Output of a DFT surrogate for known or invented materials (not first-principles results)

Crystal	Symmetry	Case	Theory	Remark	Result
Zn3V2Al18	No. 227	-	ML-DFT-r2SCAN	-	estimated energy band gap 0.00 eV
(11-1) Pt3Si2 surface	No. 11	-	ML-DFT-r2SCAN	-	work function φ 5.07 eV
LaCu2Ge2	No. 139	-	ML-DFT-r2SCAN	-	electrical resistivity at 300 K 15.3 μΩ-cm
Bi2O2Se(103) [I4/mmm]/La2O3(0001) [P-3m1] interface	-	-	ML-r2SCAN+rVV10 with HSE06 band edges	-	valence-band edge of the film above that of the substrate 1.38 eV
Ba6IrAl2	No. 58	-	ML-DFT-r2SCAN	-	K0 14.4 GPa
amorphous Se33Ge5Te62	-	-	ML-DFT-HSE06	a learned potential made the glass	estimated bandgap energy with band tails omitted 1.32 eV
YTa3Al2O12	P-6c2	-	ML-DFT (LDA)	-	optical permittivity ε_opt 4.25
PrPtSn	No. 216	-	ML-DFT-PBEsol	-	K0 97 GPa
HfFe6Ge6	P6/mmm	(0001) surface	ML-DFT-r2SCAN	-	specific surface energy 1.40 J m⁻²
interface between RuO2 and 4H-SiC(0001)	-	-	ML-r2SCAN with HSE06 band edges	this method failed a lab check	ΦBn 1.82 eV
Al2TeSe2	No. 109	neutral Te vacancy defect, Te-rich conditions	ML-r2SCAN+rVV10	-	defect formation energy 2.87 eV
(110) MgYRhO4 surface	No. 74	-	ML-DFT-r2SCAN	-	specific surface energy 1.38 J m⁻²